Estimated by a model fitted to DFT

Calculations on Sr incorporated on the La sublattice paired with Zn incorporated on the La sublattice (Sr_La–Zn_La) in rhombohedral perovskite lanthanum aluminium oxide with ML-predicted HSE06 yield a binding energy (positive if they attract) (Sr_La(0) + Zn_La(+1) → Sr_La–Zn_La(+1)) of 0.58 eV. With ML-estimated HSE06, we obtain for Al incorporated on the Si sublattice paired with Se incorporated on the O sublattice (Al_Si–Se_O) in α-quartz silicon(IV) oxide a binding energy (positive if they attract) (between neutral defects) of 2.06 eV.